| formula | space group | theory | wavelength (dip in reflectance) [nm] |
|---|---|---|---|
| BaCuP | P-6m2 | ML-DFT (r2SCAN) | 417 |
| YCr₂B₂ | #70 | ML-DFT (r2SCAN) | 473 |
| HfV | #74 | ML-DFT (r2SCAN) | 536 |
| K₄Pu₃ZrS₈ | #166 | ML-r2SCAN+rVV10 | 621 |
| PrSc₆AlHg₃Rh₉ | #150 | ML-DFT (r2SCAN) | 458 |
| AlGe₂ | #70 | ML-DFT (r2SCAN) | 535 |
| Ca₃Au₄Al₂ | #12 | ML-DFT (r2SCAN) | 595 |
| Mg2PdAl3 | P63/mmc | ML-DFT (r2SCAN) | 584 |
| Ba₂Au₃Nb₄Al | #115 | ML-DFT (r2SCAN) | 535 |
| Mg₈Ag₉Sn₈Ir₃ | #71 | ML-DFT (r2SCAN) | 486 |
| AuCu2SnSe | P21/m | ML-DFT (r2SCAN) | 502 |
| YPt₄Ga | #8 | ML-DFT (r2SCAN) | 614 |